Estimates, from a fitted model

# ML-estimated Debye temperature [K]; ML-estimated bulk modulus [GPa]; ML-estimated melting temperature [K]; ML-estimated thermal conductivity [W/mK]; ML-estimated average volume per atom [Å³ per atom]
Al3Ir [Pm-3n, No. 223] | 404, 154, 1799, 9.2, 14.99
CaRh4As2.96Sb0.04 | 327, 145, 1666, 12.7, 16.21
YSiPt | 303, 142, 2029, 16.0, 18.38
AlV4Se8 | 295, 86, 1442, 2.02, 19.73
Ba0.85Ir4As11.28Mg0.72 | 306, 131, 1555, 3.44, 19.17
Ni0.3Au0.7 | 212, 173, 1256, 92, 15.07
Ba6Ti2InCo3S16 | 264, 50, 1390, 0.78, 23.7
Cu3Tc2TaS9 | 267, 49.2, 1211, 2.11, 18.98
GdNi2As2 | 287, 106, 1686, 16.2, 15.85
TiNbVGa | 357, 145, 1677, 17.2, 15.87
SSi2Pd2 | 306, 120, 1187, 18.3, 15.75
TmNbO4 | 428, 177, 2084, 2.90, 12.03
YAsTe | 283, 73, 1788, 1.97, 24.8
CsRe2 | 137, 45.9, 1442, 11.0, 28.2
ZnAuBi | 141, 73, 740, 21.4, 22.5
KCo2Ga2 | 243, 40.5, 1047, 13.5, 20.3
Sr0.94Ba0.06SnO3 | 512, 165, 2148, 3.71, 13.17
SrNiSe2 | 242, 45.4, 1381, 1.46, 22.6
Zn0.86Co0.14S | 336, 75, 1608, 4.34, 19.48
LaSi2Ru | 370, 118, 1842, 14.0, 19.06
ZrAl2.94P0.06 | 571, 103, 1834, 38.4, 17.24
RbCd3 | 148, 22.6, 628, 15.7, 29.4
Tb3Rh4Si4 | 352, 144, 1978, 12.7, 17.11
Nb2S4O13 | 286, 20.0, 686, 2.90, 14.62
YCu2Bi1.92Sb0.08Se2O4 | 240, 64, 1267, 1.26, 16.65
Sr4LiTa3O12 | 397, 129, 2035, 1.99, 13.03
ErCrGe | 292, 91, 1820, 3.77, 18.96
ScNi2Ge2N | 402, 155, 1413, 14.9, 13.02
Nb1.23Mn1.77 | 397, 165, 1746, 7.3, 14.15
Na2TaAgS4 | 166, 20.5, 944, 1.04, 25.5
Ga7Rh3 | 358, 137, 1178, 16.2, 15.46
VOsSb | 275, 159, 1786, 10.7, 18.08